Surrogate-model predictions

crystal, theory, remark, work per unit area to separate the interface into two free surfaces [J/m²]
hexagonal cadmium (10-10)/orthorhombic barium chloride (001) interface, ML-r2SCAN+rVV10, this method failed a lab check: work of separation, 0.36
orthorhombic nickel monosilicide (011)/wurtzite-stannite Cu2HgSiSe4 (110) interface, ML-r2SCAN+rVV10, this method failed a lab check: work of separation, 1.06
γ-Ni (111)/hexagonal tantalum diboride (10-12) interface, ML-r2SCAN+rVV10, -, 4.1
tetragonal magnesium fluoride (100)/trigonal BaMg2As2 (10-11) interface, ML-r2SCAN+rVV10, -, 0.47